Values estimated by a neural network for known or invented materials

Calculations on the Bi vacancy in Bi2C2O7 (P-1) with ML-HSE06 (remark: further charges may be stable) yield a charge-state transition level (+1/0) referenced to the VBM of 1.0 eV.
With ML-r²SCAN with HSE06 band edges, we obtain for the Po vacancy in Sr2PoO (P4/nmm) (remark: further charges may be stable) a charge-state transition level (+1/0) referenced to the VBM of 2.0 eV.